Values estimated by a neural network (not first-principles results)

- Si/amorphous Mg0.9As0.1O1.15 interface: ML-r2SCAN with hybrid band edges (remark: a learned potential made the glass; this method failed a lab check) electron tunneling barrier 1.20 eV
- GdH3 in P63cm: ML-HSE ε∞ 6.82
- KTbSiO4 in Pnma: ML-r²SCAN (remark: 4f levels left out) estimated bandgap 5.16 eV
- NpTl5CuSe4F2 in Cmcm: ML-r2SCAN+rVV10 heat of formation -1.16 eV atom⁻¹
- Ba2ZnN2 (001)/Mn5Ge3 (10-10) stack: ML-r2SCAN+rVV10 (remark: this method failed a lab check) W_sep 1.28 J m⁻²
- ML Bi2Te3 contacted by Bi (0001): ML-r2SCAN+rVV10 unrelaxed work of adhesion 0.34 J m⁻²
- titanium tantalum boride TiTa5B12 in R-3m: ML-r²SCAN estimated bandgap 0.00 eV
- Ca9Cd6Fe10Cl10O20 in I4/mmm: ML-r2SCAN+U compression modulus 88 GPa